V3Sb on GaAs(001)
functional: ML-r²SCAN
interface energy: 0.88 J m⁻²

In0.0625Al0.9375Sb/In0.0625Ga0.9375Sb on InP(001)
functional: ML-HSE06 with spin–orbit coupling
remark: this method failed a lab check
conduction band step from the first layer to the second layer: -0.01 eV

SnF4(001) (I4/mmm) deposited on Y3Al5O12(100) (Ia-3d)
functional: ML-r2SCAN+rVV10
remark: this method failed a lab check
work per unit area to separate the interface into two free surfaces: 1.39 J m⁻²

1L PbI2 on a NbSe2 electrode
functional: ML-r2SCAN+rVV10 with HSE06 band edges
remark: this method failed a lab check
Schottky barrier Φn: 1.51 eV

CaYCuTeSe2 [No. 63], La on the Ca site
functional: ML-r2SCAN+rVV10 with HSE06 band edges
remark: further charges may be stable
trap level Et − Ev (0/1+): 1.37 eV

Zr5SnSb2 [I4/mcm]
functional: ML-HSE
estimated E_gap: 0.00 eV

La3Pd15Bi2 [No. 194]
functional: ML-r²SCAN
K0: 127 GPa

YPdZnTe2 [No. 119]
functional: ML-r²SCAN
ΔHf: -0.86 eV per atom

Cmc21 Ge2ON2(110) on R-3c Ga2O3(11-23), fit 2
functional: ML-r2SCAN+rVV10 with HSE06 band edges
valence band step from the substrate to the film: 0.67 eV

YMoN3 [No. 148], (0001)-oriented surface
functional: ML-r²SCAN
ionization potential (IP): 4.74 eV

LaCoP [No. 109], (100)-oriented surface
functional: ML-RPBE
ΔE_O (RPBE): -1.66 eV

Hf3TaTi20N20 [No. 55]
functional: ML-r²SCAN
remark: without LO-TO splitting
highest optical phonon frequency at Γ: 658 cm⁻¹

LiAcLaWO6 [No. 146]
functional: ML-r²SCAN
modulus of rigidity (G): 49 GPa

Pt3CTe [I4/mmm]
functional: ML-HSE06+D3
estimated E_gap: 0.00 eV

amorphous Al23.8Si14.6O54.8N6.8
functional: ML-r2SCAN+rVV10
remark: a learned potential made the glass
density: 2.87 g cm⁻³

Cs2MnO2 [No. 72], (130)-oriented surface, from the bulk band edges
functional: ML-HSE
ionization potential (IP): 2.05 eV